Estimates, from a fitted model

Columns: ML-estimated thermal expansion coefficient [ppm/°C]; ML-estimated formation enthalpy per atom [eV/atom]; ML-estimated volume per atom [Å³ per atom]; ML-estimated temperature of fusion [K]
NaCH5N 33 -0.26 9.68 435
GeSb₅Se₂ 15 -0.16 27.7 782
CrSbTeO₆ 7.4 -1.64 12.43 1489
Ti₃SnO₈ 6.9 -2.92 10.76 1871
Tb₅Ga₄ 13 -0.67 24.6 1442
Ni₀.₉Rh₀.₁ (P6₃/mmc) 12 -0.03 11.27 1671
AgEuSb2 18 -0.68 26.2 1171
ZrPtLu₅ 11 -0.47 26.0 1504
Sb₀.₈₁Mg₀.₁₉ 13 -0.17 29.8 781
Zn₂Si 14 -0.06 17.36 991
SrPd₃O₆ 10 -1.11 12.05 1464
Hf₃AlCN 7.1 -1.17 14.57 2695
AgInSe₄Zn₂ 7.1 -0.64 24.9 1333
ZnFe₂(SO₃)₄ 11 -1.50 12.79 905
Ti₀.₈₁Nb₀.₁₉ 9 -0.01 17.58 1693
Hf0.47Zr0.53Tl3 19 -0.11 23.7 1169